1. rhombohedral GaBiS3 in R3m: ML-r²SCAN and r²SCAN+rVV10 low-frequency dielectric constant 33.1
2. monolayer GeSe on ZrTe2: ML-r²SCAN+rVV10 work per unit area to rigidly separate the interface 0.31 J m⁻²
3. C2221 Y3TaO7(010) on Fm-3m SrTe(100): ML-r²SCAN+rVV10 with HSE06 band edges VBO (Y3TaO7 − SrTe) -2.19 eV
4. tetragonal Rh4Hg2ScY in P4/mmm, Hg–Rh exchange defect, charge: 0: ML-r²SCAN formation energy of a pair of neighbouring anti-site defects 0.57 eV
5. KRb3Tl2Re6O24 in P1: ML-HSE estimated VBM–CBM gap 4.80 eV
6. rhombohedral elemental bismuth in R-3m, Mn as a dilute alloying solute: ML-r²SCAN+rVV10 heat of solution ΔH_sol from the pure element 1.04 eV
7. tetragonal HgB2O4 in I4_1/acd: ML-r²SCAN (remark: without LO-TO splitting) maximum zone-center phonon frequency (no LO-TO splitting) 1228 1/cm
8. tetragonal AgTi2 in I4/mmm: ML-r²SCAN estimated VBM–CBM gap 0.00 eV
9. K2Bi(IO3)5 in Aem2, (110) surface: an ML model of the study of adsorption in HSE06+D4 (starting from r²SCAN's structures) ΔE_ads(CO) at the HSE06-D4 level -0.46 eV
10. In0.25Ga0.75As0.8125Sb0.1875–ZnTe0.4375S0.5625 heterointerface on a (001) InP substrate: ML-HSE06 + spin-orbit coupling (remark: this method failed a lab check) VBO (In0.25Ga0.75As0.8125Sb0.1875 − ZnS0.5625Te0.4375) 0.63 eV
11. rhombohedral W7Re2Ta3C6N4 in R3m: ML-r²SCAN+rVV10 shear modulus 241 GPa
12. hexagonal Ge6ZnSn2 in P-62m: ML-r²SCAN bulk modulus B 59 GPa